Ga₂SrAs₂ (P2/m, monoclinic), As-site C (CAs), in the growth regime where the defect forms most readily / ML-r²SCAN with HSE06 band edges (remark: further charges may be stable) / ΔHf (EF = E_VBM + Eg/2): 1.78 eV
GaPt₂Zr₂Sb (I4̄2d, tetragonal), H at an interstitial site (Hᵢ), in the growth regime where the defect forms most readily / ML-r²SCAN with HSE06 band edges (remark: further charges may be stable) / ΔHf (EF = E_VBM + Eg/2): 1.34 eV